formula; space group; theory; remark; result
non-crystalline Sb15Ge20Se65; -; ML-r2SCAN+D3; a learned potential made the glass; formation energy E_f -0.19 eV atom⁻¹
BaSrMgSi2O7; P21; ML-HSE06 hybrid DFT; -; estimated bandgap energy 6.29 eV
Cl5PbRb3; C2/m, No. 12; ML-r2SCAN+rVV10; -; hole effective mass 4.3 m_0
La3Na9O11Se11V2(010) surface; C2/c, No. 15; ML-r2SCAN meta-GGA; -; surface energy 0.39 J m-2